Approximate values from a learned model for possibly hypothetical materials:

compound & space group & method & interband ε2 (0.75 eV) \\
\hline
V$_9$Ga$_3$Co$_3$Ag$_2$Pt & P4/mmm, No. 123 & ML-r2SCAN & 46.5 \\
Nb$_2$RhCuIn$_4$ & Amm2, No. 38 & ML-r2SCAN & 36.7 \\
Cr$_3$GeSe & Cmcm, No. 63 & ML-r2SCAN & 25.2 \\
NaFe$_{10}$Co$_4$Bi$_2$Rh$_8$ & P-3m1, No. 164 & ML-r2SCAN & 35.1 \\